According to ML-r2SCAN with spin–orbit coupling, CsRb2Lu3S6 (R-3m) has a valence-band spin-splitting strength α_v of 0.0000 eV Å.
According to ML-r2SCAN with spin–orbit coupling, Si4H6O4 (P2_1/c) has a valence-band spin-splitting strength α_v of 0.0000 eV Å.
At the ML-r2SCAN with spin–orbit coupling level, C14H12PbN6O2S2 (P2_1/c) shows a valence-band spin-splitting strength α_v of 0.0000 eV Å.
At the ML-r2SCAN with spin–orbit coupling level, C4H10CaS2O10 (C2/c) shows a valence-band spin-splitting strength α_v of 0.0000 eV Å.